These calculated values have been blurred a little, so none is exact.

Evaluating the free energy of solute segregation to grain boundaries for Ta with Co in solid solution (750 K) with approximate r²SCAN gives about -1.19 eV.
For Ni with Si in solid solution (750 K), the lowest site segregation energy ΔE$_{seg}$ at the approximate r²SCAN level of theory is -0.50 eV.
Our approximate HSE06 estimate of the E$_{bind}$ (neutral pair from neutral constituents, energy released on pairing) for a C-for-O substitution complexed with an Y-for-Hf substitution in ordered Hf$_{0.5}$Zr$_{0.5}$O$_2$ (Pc, an ordered alloy) is about 3.00 eV.
Entry for a Li-for-Ga substitution complexed with a Mg-for-Ga substitution in wurtzite GaN (P6$_3$mc): approximate HSE06 (-1/-2) CTL below the CBM = 2.36 eV.
Here the (0/-2) CTL above the VBM for the H interstitial complexed with the H interstitial in quartz (SiO$_2$) (P3$_2$21) (remark: the host may rearrange around H_i–H_i(-2)) is given by approximate r²SCAN as about 6.6 eV.
For the vacancy formation energy E$_f$ for vacancy-assisted diffusion of substitutional Pt on Ti sites in Ti (P6$_3$/mmc, hcp), the approximate r²SCAN value is 2.55 eV.
The lowest site segregation energy ΔE$_{seg}$ obtained with approximate r²SCAN for W with Sr in solid solution (850 K) is -3.43 eV.
For Ir3Zr on amorphous Al2O3 (remark: a learned potential made the glass), the ideal work of separation with unrelaxed surfaces expected from approximate r²SCAN is about 2.5 J/m².
The value we adopt for the approximate r2SCAN+rVV10 with HSE06 band edges CBO (top layer − the bottom layer) of a bilayer with GeS on top of PtSTe is 0.79 eV.
